Surrogate-model predictions

Migration of the Be_Hf–V_Hf pair in polar orthorhombic HfO₂ (6- charge state) was studied in surrogate hybrid DFT (HSE06), where its migration barrier equals 1.94 eV.
A Ni–Li defect pair (Niᵢ–Li_Ga) in Ga1 N1 was studied in ML-predicted hybrid DFT (HSE06) (remark: shallow levels aren't counted), where its (0/1-) level relative to the valence band maximum equals 1.86 eV.